Machine-learning estimates, not calculations

C15 HfMo2(110) on top of rhombohedral RbLaS2(0001) | ML-r²SCAN+rVV10 (remark: this method failed a lab check: work of separation) | ideal work of separation: 0.45 J m⁻²
orthorhombic YGe(010) on top of orthorhombic CaZrO3(100) | ML-r²SCAN+rVV10 (remark: this method failed a lab check: work of separation) | ideal work of separation: 1.38 J m⁻²
half-Heusler TmNiSb(110) on top of tetragonal MgF2(110) | ML-r²SCAN+rVV10 | ideal work of separation: 1.14 J m⁻²
monoclinic MnPS3(001) on top of cubic InP(110) | ML-r²SCAN+rVV10 | ideal work of separation: 0.24 J m⁻²
P-43m Cu3NbSe4(100) on Pm-3m SrTiO3(100) | ML-r²SCAN+rVV10 | ideal work of separation: 0.99 J m⁻²
L10 MnPt(001) on top of cubic CoAl(110) | ML-r²SCAN+rVV10 | ideal work of separation: 4.11 J m⁻²
rock-salt InTe(110) on top of tetragonal SnO2(101) | ML-r²SCAN+rVV10 (remark: this method failed a lab check: work of separation) | ideal work of separation: 1 J m⁻²
chalcopyrite AgGaTe2(110) on top of rhombohedral RbNdS2(10-14) | ML-r²SCAN+rVV10 | ideal work of separation: 0.44 J m⁻²
PuBr3-type DyCl3(001) on top of rhombohedral RbHoS2(0001) | ML-r²SCAN+rVV10 | ideal work of separation: 0.3 J m⁻²
Fm-3m Ag(100) on Ibam Ba2ZnBi2(010) | ML-r²SCAN+rVV10 (remark: this method failed a lab check: work of separation) | ideal work of separation: 1.02 J m⁻²
tetragonal MoSi2(001) on top of B27-TiB(210) | ML-r²SCAN+rVV10 | ideal work of separation: 4.3 J m⁻²
bcc W(100) on top of orthorhombic Ti3B4(001) | ML-r²SCAN+rVV10 | ideal work of separation: 7.19 J m⁻²
tetragonal Sr2TiO4(001) on top of tetragonal WO3(001) | ML-r²SCAN+rVV10 | ideal work of separation: 0.46 J m⁻²
α-Ga(100) on top of rhombohedral InF3(0001) | ML-r²SCAN+rVV10 (remark: this method failed a lab check: work of separation) | ideal work of separation: 0.64 J m⁻²
CuPd(110) on BaO(110) (rock salt structure) | ML-r²SCAN+rVV10 (remark: this method failed a lab check: a work of adhesion's change between two substrates) | ideal work of separation: 1.36 J m⁻²
Pm-3m ThTe(111) on R-3 CrBr3(0001) | ML-r²SCAN+rVV10 (remark: this method failed a lab check: work of separation) | ideal work of separation: 0.79 J m⁻²